Machine-learning estimates, not calculations

compound; method; remark; work of separation [J/m²]
sodium(110) with a niobium disilicide (10-10) overlayer; ML-estimated r2SCAN+rVV10; -; 1.32
rubidium hydride (110) with a Ti₃AlN(110) overlayer; ML-estimated r2SCAN+rVV10; this method failed a lab check: work of separation; 1.41